Values estimated by a neural network for possibly hypothetical materials (not first-principles results)

IrAlLi4O6 (space group P-1, No. 2) | ML-r2SCAN+U, with HSE06's ε∞ | static permittivity 16.3
Ag8Y (space group I4/mmm, No. 139), (110) face | ML-DFT (r2SCAN) | work function 4.08 eV
Ba2CaC3F (space group P4/mbm, No. 127), (101) face | ML-DFT (r2SCAN) | surface energy 0.56 J/m2
In0.125Ga0.875As0.125P0.875/Al0.25Ga0.75As0.625Sb0.375 on InAs0.25P0.75(001) | ML-HSE06 + spin-orbit coupling (remark: this method failed a lab check) | electron barrier from the first layer into the second 0.18 eV
niobium-tin/In2AsP(001) Schottky contact | ML-DFT (r2SCAN) | interface energy 0.09 J/m²
Rh12LuGe3 (space group P4/mmm, No. 123) | ML-DFT (r2SCAN) | shear modulus 96 GPa
Nd3ZnInS7 (space group P63), In and Zn on each other's sites, charge: 0 | ML-DFT (r2SCAN) | energy to exchange two nearby atoms 1.33 eV
Co3(AsO4)2 (space group P21/c) | ML-DFT (r2SCAN) (remark: without LO-TO splitting) | top optical phonon 866 cm-1
NiGaAlO4 (space group P4122) | ML-r2SCAN and HSE06 | electronic permittivity 3.58
Cu3La gate on silica | ML-DFT (r2SCAN) (remark: a learned potential made the glass; this method failed a lab check) | effective work function 3.22 eV
cubic iron rhodium (110)/tetragonal digallium pentatelluride (121) interface | ML-r2SCAN+rVV10 with HSE06 band edges (remark: this method failed a lab check) | electron barrier 0.72 eV
Cr3AlTe6 (space group P-31m, No. 162), Te vacancy migration, ion charge: -2, path: the easiest | ML-r2SCAN+rVV10 on a learned potential's paths | migration barrier 1.30 eV
TiFe3Pd8Au8 (space group Pm-3n) | ML-DFT (r2SCAN) | plasma frequency 3.28 eV
Pt3Ga gate on silica | ML-DFT (r2SCAN) (remark: a learned potential made the glass) | unrelaxed work of separation 0.30 J/m²
Hf4H4N6Se7 (space group P-1, No. 2) | ML-hybrid DFT (HSE06) | predicted band gap 1.95 eV
MoBa3O6 (space group P1, No. 1), (001) face | an ML model of the study of adsorption in HSE06 (starting from r2SCAN's structures) | adsorption energy of H2O by HSE06 -0.91 eV
glassy Nb2O5–TiO2–SiO2 (56.2 mol% Nb2O5, 26.6 mol% TiO2, 17.2 mol% SiO2) | ML-r2SCAN with HSE06's shift (remark: a learned potential made the glass; this method failed a lab check) | predicted Tauc gap 4.19 eV
ZnPdCoHf (space group I-4m2, No. 119), (118) face | ML-DFT (r2SCAN) | work function 4.11 eV
glassy Si19As7Sb5Te40S29 (at.%) | an ML model of a learned potential | density 3.80 g/cm³
Cs8HBr4Cl3 (space group R-3m, No. 166) | ML-r2SCAN+U | predicted band gap 3.56 eV
BiZnCs (space group Cmcm, No. 63), Bi self-interstitial, in the growth environment that most promotes this defect | ML-r2SCAN+rVV10 with HSE06 band edges (remark: further charges may be stable) | formation energy with Fermi level in mid gap 1.26 eV
BeS2O6F2 (space group P-3, No. 147) | ML-DFT (r2SCAN) | shear modulus 12.0 GPa
GaInCu2Te2Se2 (space group C2, No. 5), Bi substitutional on Ga | ML-hybrid DFT (HSE06) (remark: further charges may be stable) | transition level above valence band (0/-1) 1.03 eV
amorphous Se48Zr36Hf16 oxide | ML-r2SCAN with HSE06's shift (remark: a learned potential made the glass; this method failed a lab check) | predicted Tauc gap 4.66 eV
Sn5InAu4 (space group P3m1, No. 156) | ML-DFT (r2SCAN) | bulk modulus 75 GPa
Ti3Sb/InAlAs2(001) Schottky contact | ML-r2SCAN with HSE06 band edges (remark: this method failed a lab check) | electron barrier 0.48 eV
Ti3Pt5/β-Ga2O3(001) Schottky contact | ML-DFT (r2SCAN) | interface energy 0.04 J/m²
glassy Al2O3–SiO2–La2O3 (54.8 mol% Al2O3, 41.3 mol% SiO2, 4 mol% La2O3) | ML-DFT (r2SCAN) (remark: a learned potential made the glass) | formation energy -3.11 eV/atom
Ti6Cs2O13 (space group C2/m, No. 12) | ML-r2SCANh (remark: without LO-TO splitting) | top optical phonon 918 cm-1
glassy TiO0.24N1.17 | ML-r2SCAN+rVV10 (remark: a learned potential made the glass) | formation energy -1.90 eV/atom
Al9FeSr (space group P6_3/mmc, No. 194) | ML-DFT (r2SCAN) | plasma frequency 3.57 eV
NaAlSe2 (space group Cc), Se vacancy, in the growth that favours it most | ML-r2SCAN+rVV10 with HSE06 band edges (remark: further charges may be stable) | formation energy with Fermi level in mid gap 1.56 eV